Predictions of a model fitted to DFT for real and hypothetical materials.

When NaLiCu2F8 in I422 is calculated with ML-r2SCAN+rVV10, the G-modulus is 21.1 GPa.